Task: estimate the ML-DFT-HSE06 result for C$_{34}$H$_{26}$O$_4$ (P-1).
Answer: predicted energy gap including spin-orbit interaction 2.80 eV

Task: estimate the ML-DFT-r2SCAN result for In$_2$VO$_4$(AsO$_4$) (Pmc2$_1$).
Answer: predicted energy gap including spin-orbit interaction 3.07 eV

Task: estimate the ML-DFT-HSE06 result for MgBe$_2$H$_7$ (Fddd).
Answer: predicted energy gap including spin-orbit interaction 5.18 eV

Task: estimate the ML-r2SCAN+rVV10 result for Cs$_2$Y$_2$Bi$_2$S (I4/mmm).
Answer: predicted energy gap including spin-orbit interaction 0.05 eV

Q: What does ML-DFT-r2SCAN give for Sc2Pd5Au (Pbam)?
A: The predicted energy gap including spin-orbit interaction is 0.00 eV.

Task: estimate the ML-r2SCAN+rVV10 result for K$_3$RbNp$_2$Te$_6$ (C2/m).
Answer: predicted energy gap including spin-orbit interaction 0.73 eV

Task: estimate the ML-DFT-r2SCAN result for Cu3Si (Pmmm).
Answer: predicted energy gap including spin-orbit interaction 0.01 eV

Task: estimate the ML-DFT-HSE06 result for TlNiZrS3 (Cmcm).
Answer: predicted energy gap including spin-orbit interaction 0.76 eV

Task: estimate the ML-r2SCAN+rVV10 result for Sr4Sb2S (Cmce).
Answer: predicted energy gap including spin-orbit interaction 1.08 eV

Task: estimate the ML-HSE06+D3 result for ZnCl2 (I41/acd).
Answer: predicted energy gap including spin-orbit interaction 5.65 eV

Task: estimate the ML-r2SCAN+rVV10 result for VIrSe$_4$ (P2/m).
Answer: predicted energy gap including spin-orbit interaction 0.00 eV

Q: What does ML-r2SCAN+U give for Ni$_3$TeO$_6$ (Ia-3)?
A: The predicted energy gap including spin-orbit interaction is 2.01 eV.

Q: What does ML-DFT-r2SCAN give for HfIrAl$_2$ (Cmcm)?
A: The predicted energy gap including spin-orbit interaction is 0.00 eV.

Q: What does ML-DFT-r2SCAN give for AlSb (P6/mmm)?
A: The predicted energy gap including spin-orbit interaction is 0.00 eV.

Task: estimate the ML-DFT-HSE06 result for Na3Li3Fe2H14 (Cmcm).
Answer: predicted energy gap including spin-orbit interaction 3.82 eV

Q: What does ML-DFT-r2SCAN give for BaYB$_2$Rh$_2$Au$_4$ (P-42$_1$m)?
A: The predicted energy gap including spin-orbit interaction is 0.00 eV.

Q: What does ML-DFT-HSE06 give for GeI$_4$ (P2$_1$/c)?
A: The predicted energy gap including spin-orbit interaction is 2.34 eV.

Q: What does ML-DFT-r2SCAN give for Ti$_2$W$_2$HfC$_5$ (R3m)?
A: The predicted energy gap including spin-orbit interaction is 0.00 eV.

Q: What does ML-DFT-HSE06 give for C$_4$H$_4$N$_2$O$_3$ (C2/m)?
A: The predicted energy gap including spin-orbit interaction is 3.80 eV.

Task: estimate the ML-DFT-HSE06 result for BiGa3(AlO3)4 (R32).
Answer: predicted energy gap including spin-orbit interaction 4.18 eV

Task: estimate the ML-DFT-HSE06 result for Ca$_2$SbWN$_5$ (Cmcm).
Answer: predicted energy gap including spin-orbit interaction 2.58 eV

Q: What does ML-r2SCAN+rVV10 give for CsEuS$_2$ (R-3m)?
A: The predicted energy gap including spin-orbit interaction is 0.02 eV.

Q: What does ML-r2SCANh give for KAgThS3 (Cmcm)?
A: The predicted energy gap including spin-orbit interaction is 3.32 eV.

Task: estimate the ML-r2SCAN+rVV10 result for RbTl2ReCl8 (P2/m).
Answer: predicted energy gap including spin-orbit interaction 0.03 eV

Q: What does ML-r2SCAN+U give for GaBaF6 (C2/m)?
A: The predicted energy gap including spin-orbit interaction is 0.37 eV.

Q: What does ML-DFT-r2SCAN give for InPdCu (P-6m2)?
A: The predicted energy gap including spin-orbit interaction is 0.00 eV.

Task: estimate the ML-r2SCAN+rVV10 result for GaRuRh$_6$ (C2/m).
Answer: predicted energy gap including spin-orbit interaction 0.00 eV

Q: What does ML-DFT-r2SCAN give for MgTa8Mn2Zn4Ni (P6/mmm)?
A: The predicted energy gap including spin-orbit interaction is 0.00 eV.

Q: What does ML-DFT-HSE06 give for SrHfV$_2$O$_8$ (P-3m1)?
A: The predicted energy gap including spin-orbit interaction is 4.55 eV.

Q: What does ML-r2SCAN+rVV10 give for Sr2Ag2SbAs (P-6m2)?
A: The predicted energy gap including spin-orbit interaction is 0.01 eV.

Task: estimate the ML-DFT-HSE06 result for monoclinic KRb7Al4Ga4Te16 (P2_1, #4).
Answer: predicted energy gap including spin-orbit interaction 2.24 eV

Task: estimate the ML-DFT-r2SCAN result for Y$_4$Ta$_3$SbRh$_2$ (P-6m2).
Answer: predicted energy gap including spin-orbit interaction 0.00 eV